Calculated results with some random noise added

{"compound": "wurtzite GaN", "space_group": "P63mc", "system": "Ca occupying one Ga site as a nearest neighbour of Mg substituting for Ga", "method": "approximate HSE06", "binding energy for all-neutral constituents [eV]": 0.06}
{"compound": "α-quartz SiO2", "system": "one Ge atom in place of a host Si atom next to Mg occupying one Si site", "method": "approximate HSE06", "remark": "the host may rearrange around Mg_Si(0)", "neutral-state association energy [eV]": 0.37}